Estimated by a model fitted to DFT

ML-estimated r2SCAN+rVV10 gives P63/mmc Mg(0001) on P63/mmc InSe(0001) (remark: this method failed a lab check: work of separation) an interface separation energy of 0.29 J/m^2.
ML-estimated r2SCAN+rVV10 gives NiB(010) [Cmcm] grown on KErTe₂(101̄4) [R3̄m] (remark: this method failed a lab check: work of separation) an interface separation energy of 0.93 J/m^2.
ML-estimated r2SCAN+rVV10 gives V₂AlC(0001) [P6₃/mmc] grown on SrTe(100) [Fm3̄m] (remark: this method failed a lab check: work of separation) an interface separation energy of 1.31 J/m^2.
ML-estimated r2SCAN+rVV10 predicts that PrPt₂(110) [Fd3̄m] grown on SrHg(110) [Pm3̄m] has an interface separation energy of 2.12 J/m^2.